Estimated by a model fitted to DFT

Calculations on the +1 state of Ta_i in ZrO2 (P21/c) (monoclinic) with ML-predicted r2SCAN yield a rate-limiting migration barrier of 2.72 eV.
With ML-estimated HSE06, we obtain for La interstitial in the +1 charge state in SiGe (F-43m) (ordered zinc-blende) a long-range migration barrier of 1.84 eV.
With ML-r2SCAN, we obtain for Sn_N–V_N pair in ZrN (rock-salt) an energy barrier for diffusion (excluding formation) of 4.24 eV.
Calculations on Al-site Lu with an adjacent Al vacancy carrying total charge -3 in Al2O3 (C2/m) (θ-phase) with ML-r2SCAN yield a migration barrier of 2.79 eV.
Calculations on the Si interstitial, q = -2 in rhombohedral LaAlO3 with ML-HSE06 yield an energy barrier for diffusion (excluding formation) of 1.32 eV.
With ML-HSE06, we obtain for Lu_int^+3 in La2O3 (hexagonal) a long-range migration barrier of 1.51 eV.
With surrogate HSE06, we obtain for P atom at an interstitial site, q = +1 in AlAs (zinc-blende) a long-range migration barrier of 0.89 eV.
With ML-predicted r2SCAN, we obtain for Sn(i), q = +4 in Sc2O3 (bixbyite) an activation energy for migration of 2.2 eV.
Calculations on Co_i, q = +1 in GeO2 (P3121) (α-quartz) with ML-predicted HSE06 yield a long-range migration barrier of 0.26 eV.
Calculations on Fe interstitial, q = +3 in SiC (3C) with ML-HSE06 yield an activation energy for migration of 3.14 eV.
With surrogate r2SCAN, we obtain for the +4 state of the interstitial Zr atom in SnO (tetragonal) an energy barrier for diffusion (excluding formation) of 1.28 eV.
Calculations on interstitially diffusing Be in charge state 0 in CaF2 (fluorite-type) with estimated r2SCAN yield a migration barrier of 1.04 eV.